Machine-learning estimates, not calculations

Crystal & System & Method & Remark & Result \\
\hline
β-Ga2O3 & single Na interstitial immediately neighbouring H at an interstitial site & surrogate HSE06 & shallow levels aren't counted & E(+2/0) − E_VBM 4.07 eV \\
wurtzite GaN & arsenic at a nitrogen site paired with interstitial fluorine & estimated HSE06 & shallow levels aren't counted & ε(+3/+2) − E_V 0.26 eV \\